Properties predicted by machine learning for materials that may not exist (not first-principles results).

Formula, Space group, Case, Functional, Result
Pd2SeS3O10, C2/c, (100) surface, an ML model of the study of adsorption in HSE06+D4 (starting from r2SCAN+rVV10's structures), adsorption energy ΔE_H calculated with HSE06+D4 0.10 eV
Ba3Te4(0001) surface, "R-3m, No. 166", -, ML-RPBE, ΔE_N (RPBE) 1.77 eV
Zr4PtCu, P4/mmm, (110) surface, an ML model of the study of adsorption in HSE06 (starting from r2SCAN's structures), hydrogen adsorption energy calculated with the HSE06 hybrid functional -1.11 eV
Ca2MgS3(001) surface, "Immm, No. 71", -, ML-RPBE, adsorption energy of CO calculated with the RPBE functional -0.19 eV
La2Ag3Au(100) surface, "Pmm2, No. 25", -, ML-DFT-r2SCAN, E_ad of F using r²SCAN -2.82 eV
Mn3VSi8, P4/mmm, (001) surface, ML-RPBE, ΔE_S (RPBE) -1.32 eV
Ca2Zn3Bi4, Cmce, (100) surface, an ML model of the study of adsorption in HSE06 (starting from r2SCAN's structures), oxygen adsorption energy calculated with the HSE06 hybrid functional -0.26 eV
BaAu2BiP, P21/m, (001) surface, "ML-BEEF-vdW, on RPBE's structures", adsorption energy ΔE_ads of CO calculated with the BEEF-vdW functional -0.36 eV